Compound & Symmetry & Method & Elastic constant (C13) [GPa] \\
\hline
GaNi2SnTe3S3 & R-3m & ML-r²SCAN+rVV10 & 23 \\
tetragonal V2MnGe & #123 & ML-r²SCAN & 79 \\
hexagonal Na3Ba3GaAs4 & #186 & ML-r²SCAN+rVV10 & 20 \\
Ca2Ga7Si & P-4m2 & ML-r²SCAN & 42 \\
triclinic SnH6C2OTeF2 & #2 & ML-r²SCAN+rVV10 & 7 \\
Hf4IrPd & P4/mmm & ML-r²SCAN & 126 \\
monoclinic Cu2Al2Te3S & #5 & ML-r²SCAN+rVV10 & 46 \\
NaLuO2 & P3 & ML-r²SCAN & 55 \\
tetragonal PtHg3 & #129 & ML-r²SCAN & 66 \\
rhombohedral Mg5Nb3V2O15 & #148 & ML-r²SCAN & 111 \\
Cd4BrN2Cl & P1 & ML-r²SCAN+rVV10 & 39 \\
tetragonal Y14CdAl & #123 & ML-r²SCAN & 32 \\